Estimates for ideal, clean interfaces

monoclinic ZrTe3(001)/orthorhombic SrHfO3(001) stack by ML-predicted r²SCAN+rVV10 (remark: this method failed a lab check: work of separation) -> work of separation 0.45 J/m²
trigonal IrGe4(0001)/rhombohedral Bi2Te2S(0001) stack by ML-predicted r²SCAN+rVV10 (remark: this method failed a lab check: work of separation) -> work of separation 0.52 J/m²
fcc Cu(100)/monoclinic Hf2Te(100) stack by ML-predicted r²SCAN+rVV10 -> work of separation 2.33 J/m²
Pm-3m TiIr3(100) on Pm-3n Nb3Te(100) by ML-predicted r²SCAN+rVV10 -> work of separation 5.15 J/m²
rhombohedral LaCuO2(01-12)/zinc-blende ZnTe(100) stack by ML-predicted r²SCAN+rVV10 -> work of separation 0.8 J/m²
I4/m Nb21S8(100) on C2/m NbAs2(10-1) by ML-predicted r²SCAN+rVV10 -> work of separation 2.56 J/m²
P63/m Nb3S4(11-20) on Fm-3m TmN(100) by ML-predicted r²SCAN+rVV10 (remark: this method failed a lab check: work of separation) -> work of separation 1.1 J/m²
Pnma Ni2Ge(001) on Pa-3 PdSb2(110) by ML-predicted r²SCAN+rVV10 -> work of separation 3.28 J/m²
tetragonal Ni2B(211)/B2 YAg(100) stack by ML-predicted r²SCAN+rVV10 -> work of separation 4.25 J/m²
hexagonal ScB2(0001)/tetragonal TiSb2(101) stack by ML-predicted r²SCAN+rVV10 -> work of separation 2.8 J/m²
P4/mmm NbIr(101) on P-3m1 MgI2(0001) by ML-predicted r²SCAN+rVV10 (remark: this method failed a lab check: work of separation) -> work of separation 0.39 J/m²
fcc Cu(100)/anti-ThCr2Si2-type Gd2BiO2(103) stack by ML-predicted r²SCAN+rVV10 -> work of separation 1.52 J/m²
fcc Rh(111)/trigonal Zr5Te6(10-11) stack by ML-predicted r²SCAN+rVV10 -> work of separation 2.06 J/m²
monoclinic CoGe(100)/rhombohedral IrF3(01-12) stack by ML-predicted r²SCAN+rVV10 (remark: this method failed a lab check: work of separation) -> work of separation 1.74 J/m²
cubic Si(100)/cubic AgBr(100) stack by ML-predicted r²SCAN+rVV10 -> work of separation 1.22 J/m²
pyrochlore Bi2Ir2O7(100)/orthorhombic CaMnO3(010) stack by ML-predicted r²SCAN+rVV10 (remark: this method failed a lab check: work of separation) -> work of separation 1.59 J/m²